Approximate values from a learned model for possibly hypothetical materials (not simulated directly)

an ML model of a dielectric-dependent hybrid+SOC run on interface of AgSbO3 with SrSnO3, pseudomorphic on SrTiO3(001) (remark: this method failed a lab check) finished: electron barrier from the first layer into the second = 2.43 eV
ML-r2SCAN with HSE06 band edges run on NbPd3/H-terminated diamond(111) stack (remark: this method failed a lab check) finished: electron barrier = 4.62 eV
ML-r2SCAN on a learned potential's paths run on BaZrO3 (space group Pnma), Ba diffusion via vacancies, ion charge: 2, path: the easiest finished: migration barrier = 3.63 eV
ML-r²SCAN run on Co71B23P6 metallic glass (remark: a learned potential made the glass) finished: formation energy = -0.04 eV/atom